{"compound": "AgGaTeSe", "space_group": "I2_12_12_1", "system": "Br interstitial (Br_{i})", "method": "an ML model of the study of a defect (r²SCAN+rVV10, against HSE06's band edges)", "remark": "further charges may be stable", "ΔEf of the defect at midgap under optimal growth conditions for its formation [eV]": 2.22}
{"compound": "Al0.125Ga0.875As0.1875Sb0.8125/InxGa1−xSb (x = 0.0625) heterostructure grown on AlP(001)", "method": "ML-HSE06 + spin-orbit coupling", "remark": "this method failed a lab check", "valence band discontinuity ΔEv (positive if higher in Al0.125Ga0.875As0.1875Sb0.8125) [eV]": -0.23}
{"compound": "amorphous Ca54Zr31Fe15", "method": "ML-r²SCAN", "remark": "a learned potential made the glass; the modulus is about 15% above a fully relaxed glass's", "tensile modulus [GPa]": 25.7}
{"compound": "La2FeAlO6", "space_group": "P2_1/c", "method": "ML-r²SCAN+U", "remark": "without LO-TO splitting", "highest Γ-point phonon frequency [cm-1]": 721}
{"compound": "titanium", "space_group": "Pm-3n", "system": "dilute solid solution of rhodium", "method": "ML-r²SCAN", "E_sol relative to the pure solute element [eV]": -1.62}
{"compound": "glassy Si–Sb–Se (14 at.% Si, 17 at.% Sb and 69 at.% Se)", "method": "ML-r²SCAN+rVV10", "remark": "a learned potential made the glass", "tensile modulus [GPa]": 15.0}
{"compound": "glassy Ge–Sb–Te (36 at.% Ge, 17 at.% Sb and 47 at.% Te)", "method": "ML-r²SCAN+D3", "remark": "a learned potential made the glass", "per-atom formation energy [eV atom⁻¹]": 0.06}
{"compound": "In0.375Ga0.625As0.9375Sb0.0625/InxAl1−xP (x = 0.75) heterostructure grown on Ge(110)", "method": "ML-HSE06 + spin-orbit coupling", "remark": "this method failed a lab check", "conduction band discontinuity ΔEc (positive if higher in In0.75Al0.25P) [eV]": 0.44}
{"compound": "HgMgTe2", "space_group": "Pna2_1", "method": "ML-HSE06", "high-frequency dielectric constant": 7.03}
{"compound": "ruthenium(0001) deposited on titanium trialuminide (001)", "method": "ML-r²SCAN+rVV10", "remark": "this method failed a lab check", "work of separation per unit area [J/m2]": 5.33}
{"compound": "GaSBr", "space_group": "Cmc2_1", "method": "ML-HSE06", "estimated band gap [eV]": 3.71}
{"compound": "CuS on 3C-SiC(001)", "method": "ML-r²SCAN with HSE06 band edges", "remark": "this method failed a lab check", "electron barrier height [eV]": 0.15}
{"compound": "Be-doped Cu at 900 K", "method": "ML-r²SCAN", "free energy change per solute atom on segregation from the bulk to grain boundaries [eV]": -0.39}
{"compound": "C6H12CaN4O9S2", "space_group": "P-1", "method": "ML-r²SCAN+rVV10", "bulk modulus K [GPa]": 27.0}
{"compound": "TaRhPd", "space_group": "I4mm", "system": "(1 1 4) slab", "method": "ML-r²SCAN", "ΔE_ads(NH3) at the r²SCAN level [eV]": -1.26}
{"compound": "Mg16Sn6Hg8Bi3", "space_group": "P-42m", "method": "ML-r²SCAN", "enthalpy of formation [eV atom⁻¹]": -0.17}